Machine-learning estimates for real and hypothetical materials:

IrSb3S9 (space group P-1) was studied in ML-r2SCAN shifted to the HSE06 gap, where its long-wavelength refractive-index anisotropy equals 0.43. ThP2O6F2 (space group P-3m1, trigonal) was studied in ML-r2SCAN shifted to the HSE06 gap, where its direct absorption edge (α = 10 μm⁻¹) equals 8.08 eV. Sm2MgMn2O6 (space group R-3, rhombohedral) was studied in ML-r2SCAN+U, where its mh (∥ ab) equals 3.9 m0. an In0.25Ga0.75As0.1875P0.8125/In0.8125Al0.1875As heterostructure, pseudomorphic on AlP(110) was studied in ML-HSE06+SOC, where its predicted band gap of In0.8125Al0.1875As equals 0.557 eV. Al2PdSn6 (space group Cmmm, orthorhombic) was studied in ML-r²SCAN, where its transverse sound velocity equals 1.84 km s⁻¹. Within ML-HSE06, Ni on Mg's site in MgCaGe2As4 (space group I-4) (remark: further charges may be stable) is found to have a donor level (+/0) below Ec of 1.29 eV. a Hg0.5625Zn0.3125Cd0.125S0.125Se0.875/AlAs0.5Sb0.5 heterostructure, pseudomorphic on In0.875Ga0.125P(001) was studied in ML-HSE06+SOC, where its predicted band gap of Hg0.5625Zn0.3125Cd0.125S0.125Se0.875 equals 0.59 eV. Within ML-r2SCAN shifted to the HSE06 gap, Sr2ZnHgO2Se2 (space group P3m1, trigonal) is found to have an index of refraction n for 589 nm light of 2.46.